BaGe(PO4)2 [C2/c] was studied in ML-DFT-r2SCAN, where its mean linear CTE at 300 K equals 9.4 ppm/°C.
Within ML-r2SCAN+rVV10, Y-terminated YB₂(112̄1) with a Rh(111) overlayer (remark: this method failed a lab check) is found to have a work of separation of 3.72 J/m2.
Zr₄SnGeC₂ [P6̄m2] was studied in ML-DFT-r2SCAN, where its ω_p equals 4.36 eV.
Within ML-r2SCAN with HSE06's shift, amorphous Hf63Si21Al16 oxynitride with 28% N (remark: a learned potential made the glass; this method failed a lab check) is found to have an estimated Tauc band gap of 4.07 eV.
Ba₂CaAl₂As₄ [C2/m] was studied in ML-r2SCAN+rVV10 (remark: without LO-TO splitting), where its maximum zone-center phonon frequency (no LO-TO splitting) equals 379 cm⁻¹.
Within ML-DFT-r2SCAN, the (101̄1) facet of Y₅Ge₃ [P6₃/mcm] is found to have a surface energy γ of 1.29 J/m2.
The (11-23) surface of Zr18Al4Si6Sn3Ge [P-6m2] was studied in ML-DFT-r2SCAN, where its work function φ equals 3.86 eV.
Within ML-r2SCAN+rVV10, CsGaAsH [P3m1] is found to have an electron effective mass m* of 0.129 m₀.